| compound | space group | system | functional | remark | result |
|---|---|---|---|---|---|
| film of cubic LiBr(100) on tetragonal ZnGeP2(100) | - | - | ML-r2SCAN+rVV10 | this method failed a lab check | work of separation 0.3 J/m2 |
| ZnMg | C2/m | Zn migration by the vacancy mechanism, path: the easiest | ML-r2SCAN on a learned potential's paths | - | diffusion barrier 0.5 eV |
| CuSrTeF | P4/nmm | N_Te center | ML-r2SCAN with HSE06 band edges | further charges may be stable | charge-state transition level (-/0) referenced to the VBM 0.5 eV |
| Hf0.52La0.26Ti0.22O1.87 glass | - | - | ML-r2SCAN+rVV10 | a learned potential made the glass | density ρ 7.4 g cm⁻³ |
| Ge0.35Te0.34Sn0.21Si0.1 glass | - | - | ML-r2SCAN+rVV10 | a learned potential made the glass | Young's modulus (Y) 38 GPa |
| Ni7Ga4CrAlO16 | P3 | - | ML-r2SCAN+U and HSE06 | - | ε(0) 10 |
| orthorhombic V2MoO8(010)/orthorhombic InS(101) heterostructure, lattice match 2 | - | - | ML-r2SCAN+rVV10 with HSE06 band edges | - | ΔEv (film relative to the substrate) -1.7 eV |
| LiHf3N4 | Pm-3m | neutral Hf vacancy, Hf-rich | ML-r2SCAN | - | formation energy 4.5 eV |
| tetragonal La2Pd2O5(110)/cubic Cs2SnCl6(111) heterostructure | - | - | ML-r2SCAN+rVV10 with HSE06 band edges | - | ΔEv (film relative to the substrate) 2.6 eV |
| SnSr2Te2S2 | C2/m | T = 300 K | ML-r2SCAN | - | lattice thermal conductivity κl in the absence of isotopic disorder 1.0 W/(m·K) |
| (001)-oriented InCuCa2 surface | P4/mmm | - | ML-r2SCAN | - | surface energy per unit area 0.8 J/m2 |
| film of monoclinic InNbO4(110) on rhombohedral IrF3(10-14) | - | - | ML-r2SCAN+rVV10 | this method failed a lab check | work of separation 2.5 J/m2 |
| NiTi4Hf | P4/mmm | - | ML-r2SCAN | - | K0 122 GPa |
| Rh(100)/ML BiOBr junction | - | - | ML-r2SCAN+rVV10 | - | ideal work of separation (unrelaxed) 0.8 J/m2 |
| TaRe5Te8 | R-3m | - | ML-r2SCAN+rVV10 | - | conduction-band effective mass 1.2 m₀ |
| (110)-oriented Ga3Fe13 surface | Pm-3m | - | ML-PBEsol | - | workfunction 4.8 eV |
| Ga2ZnGeN4 | Pmn21 | temperature: 300 | ML-r2SCAN | - | isotopically pure average lattice thermal conductivity at room temperature (r2SCAN, BTE) 98 W/(m·K) |
| RbH4Cl5 | I41/a | interstitial Rb, in the growth that favours it most | ML-r2SCAN with HSE06 band edges | further charges may be stable | formation energy with the Fermi level at midgap 1.7 eV |
| Ca2SrRh | Cmcm | (041) surface | ML-r2SCAN | - | workfunction 2.6 eV |
| MgCaSiS4 | Pnma | Li_Mg center | an ML model of the study of a defect (r2SCAN+rVV10, against HSE06's band edges) | further charges may be stable | ΔHf of the defect at EF = E_VBM + Eg/2 in its most favorable growth limit -0.1 eV |
| (010)-oriented FePSe surface | Pbca | from the bulk band edges | ML-r2SCAN | - | ionisation energy 5.3 eV |
| CuYOSe | P4/nmm | N_Se center, at the allowed chemical potentials that minimize its formation energy | ML-r2SCAN with HSE06 band edges | further charges may be stable | formation energy with the Fermi level at midgap 3.4 eV |
| S0.84As0.09Ge0.07 glass | - | - | an ML model of a learned potential | - | density ρ 2.3 g cm⁻³ |
| Al alloyed with Au (T = 900 K) | - | - | ML-r2SCAN | - | segregation free energy at grain boundaries (ΔF_seg) -0.4 eV |
| W(110) deposited on Sr-ended orthorhombic perovskite-structured SrSnO3(010) | - | - | ML-r2SCAN+rVV10 with HSE06 band edges | - | Schottky barrier Φn -0.2 eV |
| Li7NbO6 | R3 | Nb on Li's site, in the growth that favours it most | ML-r2SCAN with HSE06 band edges | further charges may be stable | formation energy with the Fermi level at midgap 0.7 eV |
| YLuO4 | P2/c | - | ML-r2SCAN | - | E_f -3.3 eV/atom |
| Cu(100)/ML arsenene junction | - | - | ML-r2SCAN+rVV10 with HSE06 band edges | this method failed a lab check | Schottky barrier Φn 0.7 eV |
| Pt(001) on Mo-ended Mo2B(001) (CuAl2 structure) | - | - | ML-r2SCAN+rVV10 | this method failed a lab check | work of separation 5.9 J/m2 |
| Y(10-10)/ML MoS2 junction | - | - | ML-r2SCAN+rVV10 | - | ideal work of separation (unrelaxed) 2.3 J/m2 |
| Al3Au4 | I4/mmm | neutral Al vacancy, Al-rich | ML-r2SCAN | - | formation energy 0.4 eV |
| AgNbO3/K0.5Na0.5Nb0.5Sb0.5O3 heterostructure on SmScO3(001) | - | - | an ML model of a dielectric-dependent hybrid with spin–orbit coupling | this method failed a lab check | ΔEc (second layer relative to the first layer) 1.1 eV |